ML-r2SCAN+rVV10 gives monoclinic Cs3K3Rb3Ca4Br17 (Cm) a conduction-band effective mass of 0.41 m_0. ML-r2SCAN+rVV10 with HSE06 band edges predicts that WSSe monolayer (S side down) on a tantalum carbide (100) electrode (remark: this method failed a lab check) has an n-type SBH of 0.19 eV.